Estimates, from a fitted model

# ML-estimated electrical resistivity [μΩ cm]; ML-estimated Debye temperature [kelvin]; ML-estimated mean atomic volume [Å³]; ML-estimated thermal conductivity [W/(m K)]; ML-estimated bulk modulus K [GPa]
Ge₈Ni₁₂Pr, 90, 380, 13.44, 9.9, 150
B₂NdPt₂Si, 100, 340, 14.42, 12.0, 196
Ga₆ScSn₆, 40, 250, 22.5, 19.5, 60
Ce₀.₉La₀.₁N, 100, 380, 16.48, 4.88, 133
Mn₃N, 160, 480, 10.94, 12.3, 149
AgCoP, 60, 320, 13.65, 14.2, 134
Co₄PrSi, 72, 350, 14.23, 13.0, 134
MnNb₂Se₄, 320, 240, 20.2, 2.18, 71
HfMn6Si4, 170, 510, 12.91, 4.65, 163
O₉Sr₂W₃, 41, 410, 13.01, 15.7, 159
Ir₁₇S₁₅, 54, 300, 15.96, 30.2, 192
Sb₇Ti₃, 90, 300, 22.1, 2.48, 89
MnPdSi, 110, 340, 14.27, 10.3, 120
Hf₄N₂O₃Rh₂, 140, 330, 12.69, 8.7, 232
CuSi₆, 43, 510, 17.93, 18.3, 98
Ni₃Si₄, 19, 490, 12.66, 44.6, 162
Er2InPt2, 40, 210, 21.1, 19.8, 109
CoDyOP, 130, 370, 14.49, 9.3, 129
AuNiTl, 37, 170, 17.68, 21.3, 94
GeHg₃Ti, 110, 160, 20.2, 6.6, 76
VPPt, 300, 350, 13.75, 5.1, 206
Au₁.₆Sr₀.₄Pb₀.₉₅₁, 44, 140, 23.2, 17.3, 68
Ge₆Mn₆Nb (space group Cmcm), 130, 480, 13.98, 4.40, 145
CdS₈Ta₄, 280, 240, 20.0, 2.55, 78